# Values estimated by a neural network

crystal  symmetry  system  method  remark  result
amorphous SiO$_2$/HfO$_2$ interface modified by an oxide layer of 75 at.% Pm and 25 at.% Ba on a cation basis  -  -  ML-r²SCAN  a learned potential made the glass; this method failed a lab check; the HfO2 is largely crystalline  gate threshold voltage shift -0.83 V
NaAu5  P6/mmm  (10-10) surface  ML-r²SCAN  -  γ$_{surf}$ 0.8 J m⁻²
CaI$_2$ (0001) (P$\bar{3}$m1)/RuSi (100) (P2$_1$3) interface  -  -  ML-r²SCAN+rVV10  this method failed a lab check  work of interfacial separation 0.4 J m⁻²
SrH$_2$ (001) (Pnma)/YVO$_4$ (110) (I4$_1$/amd) junction  -  -  ML-r²SCAN+rVV10 with HSE06 band edges  -  valence-band offset (SrH$_2$ minus YVO$_4$) 2.5 eV
a-Ge$_{27}$Sb$_{15}$Se$_{34}$S$_{24}$  -  -  ML-r²SCAN+D3  a learned potential made the glass  ΔE$_{form}$ -0.2 eV/atom
Tm$_3$Au$_3$Bi$_4$  I$\bar{4}$3d  V$_{\mathrm{Tm}}$ defect  ML-r²SCAN with HSE06 band edges  further charges may be stable; 4f levels left out  (-1/0) thermodynamic transition level above the valence band edge 0.0 eV
Ag$_2$Cd$_3$Te$_4$  P$\bar{4}$m2  (1 1 1) facet  ML-r²SCAN+rVV10  -  IP 5.3 eV
LaScNb2  Pmmn  -  ML-r²SCAN  -  ΔH$_f$ 0.1 eV/atom